Machine-learning estimates, not calculations

| compound | theory | work of separation [J m-2] |
|---|---|---|
| monoclinic Te<sub>2</sub>O<sub>5</sub>(001) on top of cubic KMgF<sub>3</sub>(100) | estimated r2SCAN+rVV10 | 0.39 |